Machine-learning estimates, not calculations

ML-predicted r2SCAN+rVV10 run on R-3 CrGeTe3(0001) on P-3m1 CaMg2N2(0001) finished: work of separation = 0.51 J/m²
ML-predicted r2SCAN+rVV10 run on cubic Mo₃Si(111) on top of trigonal ZrSe₂(0001) (remark: this method failed a lab check: work of separation) finished: work of separation = 1.75 J/m²
ML-predicted r2SCAN+rVV10 run on rhombohedral PdCoO₂(0001) on top of WC-type MoP(0001) finished: work of separation = 5.49 J/m²
ML-predicted r2SCAN+rVV10 run on Al(111) on Ni2Si(101) (Co2Si structure) (remark: this method has passed no lab check, and failed one on pairs that react) finished: work of separation = 3.13 J/m²
ML-predicted r2SCAN+rVV10 run on C40 NbGe₂(101̄1) on top of rhombohedral GaF₃(0001) (remark: this method failed a lab check: work of separation) finished: work of separation = 1.04 J/m²
ML-predicted r2SCAN+rVV10 run on tetragonal YSi₂(001) on top of tetragonal FeGa₃(001) (remark: this method failed a lab check: work of separation) finished: work of separation = 2.16 J/m²
ML-predicted r2SCAN+rVV10 run on P4/mbm YB4(100) on P63/mmc Tb(0001) finished: work of separation = 2.99 J/m²
ML-predicted r2SCAN+rVV10 run on cubic Mo₃Ge(111) on top of hexagonal YGa₂(0001) finished: work of separation = 3.88 J/m²
ML-predicted r2SCAN+rVV10 run on orthorhombic Ru₂Si(010) on top of tetragonal CuAu(001) finished: work of separation = 3.75 J/m²
ML-predicted r2SCAN+rVV10 run on Im-3m Cs(100) on R-3c Ti2O3(0001) finished: work of separation = 0.92 J/m²
ML-predicted r2SCAN+rVV10 run on P4/mmm NbRu(110) on I4/mmm Ca4Bi2O(001) (remark: this method failed a lab check: work of separation) finished: work of separation = 1.57 J/m²
ML-predicted r2SCAN+rVV10 run on tetragonal MoO₂(100) on top of rhombohedral MgPdF₆(0001) (remark: this method failed a lab check: work of separation) finished: work of separation = 1.28 J/m²
ML-predicted r2SCAN+rVV10 run on Ru(0001) deposited on SnO2-terminated cubic perovskite-type BaSnO₃(001) (remark: this method failed a lab check: a work of adhesion's change between two substrates) finished: work of separation = 2.05 J/m²
ML-predicted r2SCAN+rVV10 run on bcc V(110) on top of cubic V₃Ge(110) finished: work of separation = 5.06 J/m²
ML-predicted r2SCAN+rVV10 run on trigonal PtSe₂(0001) on top of orthorhombic Nb₂B₃(010) finished: work of separation = 2.11 J/m²
ML-predicted r2SCAN+rVV10 run on orthorhombic GeS(100) on top of cubic Rb₂S(111) finished: work of separation = 0.26 J/m²